# Learned estimates of DFT results for known or invented materials (not simulated directly)

ML-RPBE predicts that the (10-14) surface of LaCoO3 in R-3c has a RPBE adsorption energy of CO of -0.87 eV.
ML-r2SCAN predicts that AgGeSiP$_3$ in Cm, No. 8 (at 300 K) has an isotopically pure lattice thermal conductivity of 10.4 W m-1 K-1.
ML-r2SCAN predicts that glassy Si$_{31.7}$Hf$_{5.2}$O$_{42.3}$N$_{20.9}$ (remark: a learned potential made the glass) has a zero-frequency dielectric constant of 6.79.
ML-r2SCAN+rVV10 predicts that Na$_2$S(110) [Fm$\bar{3}$m]/Cr(110) [Im$\bar{3}$m] (remark: this method failed a lab check) has a W$_{sep}$ of 1.58 J m-2.
ML-HSE06 predicts that a (01$\bar{1}$5) slab of BiCuSe$_2$ in R$\bar{3}$m, No. 166 (from the bulk band edges) has an ionization potential of 5.08 eV.
ML-r2SCAN+rVV10 gives the ZrN(100)–ML TiS$_3$ interface an ideal work of separation (unrelaxed) of 2.78 J m-2.
ML-r2SCAN+rVV10 predicts that amorphous Y60Si40 oxynitride with 57% N (remark: a learned potential made the glass) has a material density of 4.45 g/cc.
ML-r2SCAN gives YSc$_3$Mn$_8$Ge$_4$C$_4$ in Imm2, No. 44 an incompressibility of 109 GPa.
ML-PBEsol + SOC gives PbTaS3 in P63/mmc a ρ(300 K) of 117 μΩ cm.
ML-r2SCAN predicts that Ta$_7$Cr$_{14}$Ni$_5$Rh$_2$ in P$\bar{1}$, No. 2 (remark: without LO-TO splitting) has a highest optical phonon frequency at Γ of 340 cm^-1.
ML-r2SCAN+rVV10 with HSE06 band edges predicts that a TaMoN(001) [P4/nmm] contact to K$_3$Sb(0001) [P6$_3$/mmc], fit 4 (remark: this method failed a lab check) has a Schottky barrier to the conduction band of -0.09 eV.
ML-HSE06 + SOC gives In0.125Al0.25Ga0.625As/In0.0625Al0.1875Ga0.75As0.8125Sb0.1875 on GaAs(001) (remark: this method failed a lab check) a ΔE$_c$ (In$_{0.0625}$Al$_{0.1875}$Ga$_{0.75}$As$_{0.8125}$Sb$_{0.1875}$ relative to In$_{0.125}$Al$_{0.25}$Ga$_{0.625}$As) of 0.03 eV.
ML-r2SCAN predicts that C$_3$H$_8$ClNO$_2$ in C2/c, No. 15 (at 300 K) has an isotopically pure lattice thermal conductivity of 1.61 W m-1 K-1.
an ML model of a dielectric-dependent hybrid + SOC gives the junction between PbSnO$_3$ and YInO$_3$, coherently strained to (001)-oriented PrScO$_3$ (remark: this method failed a lab check) a ΔE$_v$ (PbSnO$_3$ relative to YInO$_3$) of 0.43 eV.
ML-r2SCAN predicts that Sr2In2GaBi4Pd5 in P3m1 has a formation enthalpy of -0.56 eV per atom.
ML-r2SCAN+D3 predicts that glassy silicon-arsenic-tellurium-sulfur (13 at.% Si, 13 at.% As, 26 at.% Te and 48 at.% S) (remark: a learned potential made the glass) has a ΔE$_{form}$ of -0.22 eV per atom.
ML-HSE06 gives Ca$_2$MgV$_3$F$_{18}$ in I$\bar{4}$m2, No. 119 a clamped-ion dielectric permittivity ε(∞) of 2.21.
ML-r2SCAN gives NaTh$_2$B$_3$N$_6$ in C2/c, No. 15 a hole effective mass of 1.45 mₑ.
ML-r2SCAN predicts that MnAl$_2$Sn in P4/mmm, No. 123 has a predicted E$_{gap}$ of 0.00 eV.
ML-r2SCAN predicts that Fe$_5$Cr$_4$Sb in C2/m, No. 12 has a shear modulus μ of 70 GPa.
ML-r2SCAN predicts that Ir2AsO5 in P-1 has a Drude plasma frequency of 1.94 eV.
ML-r2SCAN+rVV10 predicts that a neutral V$_\text{Br}$ center in KNa$_2$LaBr$_6$ in R3, No. 146 (Br-rich) has a defect formation energy of 3.97 eV.
ML-r2SCAN+rVV10 predicts that K(110) on NiGe(210) (MnP structure) (remark: this method failed a lab check) has a W$_{sep}$ of 1.24 J m-2.
ML-r2SCAN, averaged at 300 K, over all directions gives ordered CuIn$_{0.5}$Al$_{0.5}$SeS in P1, No. 1 an average hole effective mass of 1.00 mₑ.
ML-r2SCAN+rVV10 with HSE06 band edges predicts that an In$_\text{Bi}$ center in BiIn$_2$AlS$_6$ in P2$_1$/m, No. 11 (in the growth that favours it most) (remark: further charges may be stable) has a defect formation energy at mid-gap of 0.59 eV.
ML-r2SCAN predicts that TlInF$_6$ in P1, No. 1 has an ε$_∞$ (r2SCAN) of 2.66.
ML-r2SCAN gives Cs2Pd2Sb in R-3m an incompressibility of 14.8 GPa.
ML-r2SCAN+rVV10 gives glassy boron-carbon-nitrogen (54 at.% B, 41 at.% C and 5 at.% N, 1.539 g/cm3) (remark: a learned potential made the glass) a per-atom formation energy of 0.33 eV per atom.
ML-r2SCAN predicts that largely disordered Au$_3$Pb/amorphous Al$_2$O$_3$, interfacial oxygen 2 nm⁻² (remark: a learned potential made the glass) has a work of separation W$_{sep}$ without relaxation of 1.49 J m-2.
ML-r2SCAN gives Nb$_3$MoN in Pm$\bar{3}$m, No. 221 a formation enthalpy of -0.55 eV per atom.
ML-r2SCAN+rVV10 predicts that ordered Sn$_{0.25}$Si$_{0.75}$S in P$\bar{1}$, No. 2 (remark: without LO-TO splitting) has a highest optical phonon frequency at Γ of 532 cm^-1.
ML-DD-RSH-CAM predicts that an In$_\text{Al}$ center in Sr$_2$InAlSe$_5$ in Cmc2$_1$, No. 36 (remark: further charges may be stable) has a (0/-1) charge transition level above the VBM of 2.27 eV.